Crystal, Symmetry, Theory, High-frequency dielectric constant
Ca2InGaO5, "Cmc21, #36", ML-HSE, 3.63